At the ML-r2SCAN+rVV10 level, tetragonal Ge₄P₂Zn in I4₁/amd shows a predicted E_gap of 0.00 eV.

At the ML-r2SCAN+rVV10 level, triclinic CuF₆H₈N₁₀O₄ in P1̄ shows a predicted E_gap of 1.59 eV.

At the ML-TASK level, orthorhombic AlCo₂CuHfSn₂Ta₂ in Amm2 shows a predicted E_gap of 0.39 eV.

According to ML-r2SCAN+rVV10, Al3Cd8GaAg4Se16 in Cc has a predicted E_gap of 1.09 eV.

At the ML-r2SCAN+rVV10 level, tetragonal W₂N (ditungsten nitride) in I4₁/amd shows a predicted E_gap of 0.00 eV.

According to ML-r²SCAN, NiHgAsIBr2 in P-1 has a predicted E_gap of 0.97 eV.

According to ML-r2SCAN+rVV10, RuIn2 in Amm2 has a predicted E_gap of 0.00 eV.

According to ML-r²SCAN, Ba10(PO4)6S in P-3 has a predicted E_gap of 3.70 eV.

At the ML-r²SCAN level, trigonal FeInMg₃N₄ in P3m1 shows a predicted E_gap of 0.64 eV.

According to ML-r2SCAN+rVV10, triclinic K₅Se₁₃Si₂Sn₂ in P1 has a predicted E_gap of 1.46 eV.

At the ML-r²SCAN level, monoclinic CuGe₆Yb₂ in C2/m shows a predicted E_gap of 0.00 eV.

According to ML-r²SCAN, cubic N₃Sc₄Sn₉Te₆Y₂ in Pm3̄m has a predicted E_gap of 0.00 eV.

At the ML-r2SCAN+rVV10 level, SmCo4Sn6 in I-42m (remark: 4f levels left out) shows a predicted E_gap of 0.00 eV.

At the ML-r2SCAN+rVV10 level, tetragonal LiNaSrTe₄ in P4/nmm shows a predicted E_gap of 0.00 eV.

According to ML-r2SCAN+U, rhombohedral MnO₆WZn₂ in R3 has a predicted E_gap of 2.15 eV.

According to ML-r²SCAN, monoclinic Ta₅Ti in P2₁/m has a predicted E_gap of 0.00 eV.